Surrogate-model predictions

{"formula": "B4 ZnO", "case": "extra F atom between lattice sites in the first coordination shell of Na on the Zn sublattice", "xc": "ML-estimated HSE06", "binding energy, neutral complex from neutral partners [eV]": 1.42}
{"formula": "quartz-type GeO2", "case": "W on Ge's site next to interstitial N", "xc": "ML-HSE06", "charge-conserving binding energy for W_Ge(0) + N_i(0) → W_Ge–N_i(0) [eV]": 2.49}
{"formula": "monoclinic HfO2", "sg": "P21/c", "case": "complex of one Ta atom in place of a host Hf atom and Nb on the Hf sublattice at nearest-neighbour separation", "xc": "estimated HSE06", "complex binding energy with E_F at mid-gap [eV]": -0.15}
{"formula": "monoclinic ZrO2", "case": "Cu occupying one Zr site adjacent to an interstitial C atom", "xc": "estimated HSE06", "binding energy (positive if they attract) (Cu_Zr(-3) + C_i(0) → Cu_Zr–C_i(-3)) [eV]": 1.47}
{"formula": "cubic BAs", "case": "C interstitial directly beside O on the As sublattice", "xc": "estimated HSE06", "remark": "shallow levels aren't counted", "0/-1 level below the conduction band minimum [eV]": 0.6}
{"formula": "rutile SnO2", "case": "Ba_Sn-Ga_Sn complex", "xc": "ML-HSE06", "binding energy (Fermi level at the valence band's top) [eV]": 0.92}
{"formula": "bixbyite In2O3", "case": "nearest-neighbour configuration of one Na atom in an interstitial position and the P_O substitutional defect", "xc": "estimated HSE06", "binding energy (positive if they attract) (P_O(+3) + Na_i(+1) → P_O–Na_i(+4)) [eV]": -0.83}
{"formula": "silicon", "case": "O substituting for Si paired with S on the Si site", "xc": "ML-HSE06", "remark": "shallow levels aren't counted", "energy of the +1/0 transition below the conduction band bottom [eV]": 0.34}
{"formula": "w-AlN", "case": "substitutional As on the N sublattice next to interstitial Cr", "xc": "ML-HSE06", "remark": "shallow levels aren't counted", "thermodynamic +2/+1 level above the valence band [eV]": 2.16}
{"formula": "SiC", "sg": "F-43m", "case": "Sn migration by the vacancy mechanism, 3C, on C's site, paired with a vacancy of C, charge -1", "xc": "ML-estimated r2SCAN", "migration barrier [eV]": 5.77}
{"formula": "corundum (Al2O3)", "case": "Cu_Al-F_i pair", "xc": "surrogate HSE06", "remark": "shallow levels aren't counted", "-1/-2 charge-state transition energy above the VBM [eV]": 2.59}
{"formula": "zinc-blende GaAs", "case": "La_Ga substitution next to Lu replacing a Ga atom", "xc": "ML-estimated HSE06", "binding energy (positive if they attract) (La_Ga(0) + Lu_Ga(0) → La_Ga–Lu_Ga(0)) [eV]": -0.04}
{"formula": "α-quartz SiO2", "sg": "P3221", "case": "complex of F at an O site and a Cr atom at an interstitial site", "xc": "ML-HSE06", "remark": "shallow levels aren't counted", "transition level for 0/-1 relative to the VBM [eV]": 6.04}
{"formula": "bulk 2H-WS2", "case": "extra, interstitial Cr atom next to an extra, interstitial N atom", "xc": "estimated HSE06", "remark": "shallow levels aren't counted", "thermodynamic charge transition level (+1/0) from the valence band [eV]": 1.22}
{"formula": "C", "sg": "Fd-3m", "case": "substitutional S on the C site immediately neighbouring one Mn atom in an interstitial position", "xc": "surrogate HSE06", "binding energy with the Fermi level at the conduction band's bottom [eV]": 3.25}
{"formula": "zinc-blende ZnS", "sg": "F-43m", "case": "scandium replacing a zinc atom paired with a C_i interstitial", "xc": "estimated HSE06", "pair binding energy for a Fermi level at the conduction band's bottom [eV]": 1.4}
{"formula": "zinc-blende SiGe", "case": "C_Ge-V_Si complex, an ordered alloy", "xc": "ML-HSE06", "remark": "shallow levels aren't counted", "ε(-1/-2) − E_V [eV]": 0.76}
{"formula": "Hf0.5Zr0.5O2 in hafnia's polar orthorhombic form, with Hf and Zr in alternate (001) planes", "case": "W on the Hf sublattice and Al substituting for Zr side by side", "xc": "ML-estimated HSE06", "binding energy of the complex formed via Al_Zr(-1) + W_Hf(0) → Al_Zr–W_Hf(-1) [eV]": 0.09}
{"formula": "beta-Ga2O3", "sg": "C2/m", "case": "Na on Ga's site next to interstitial vanadium (V, which isn't a vacancy)", "xc": "surrogate HSE06", "pair binding energy (Na_Ga²⁻ + vanadium_i²⁺ -> (Na_Ga–vanadium_i)⁰, positive if bound) [eV]": 2.12}
{"formula": "HfSiO4", "sg": "I41/amd", "case": "vanadium migration by the interstitial mechanism, zircon-type, charge +5", "xc": "surrogate HSE06", "migration barrier [eV]": 1.22}
{"formula": "bulk hexagonal BN", "case": "nearest-neighbor pair of In at a B site and a Fe_B substitution", "xc": "surrogate HSE06", "E_B (neutral) [eV]": 0.29}
{"formula": "bulk 2H-MoS2", "case": "phosphorus atom occupying a sulfur site paired with a chlorine interstitial", "xc": "ML-estimated HSE06", "binding energy (positive if they attract) (Fermi level at the valence band's top) [eV]": 1.1}
{"formula": "NiSi2", "case": "H in interstitial configuration, fluorite-type", "xc": "ML-r2SCAN", "diffusion barrier [eV]": 0.64}
{"formula": "ceria (CeO2)", "case": "Cl on O's site next to Zn on Ce's site", "xc": "ML-estimated HSE06", "remark": "shallow levels aren't counted", "transition level above valence band (+1/-1) [eV]": 1.09}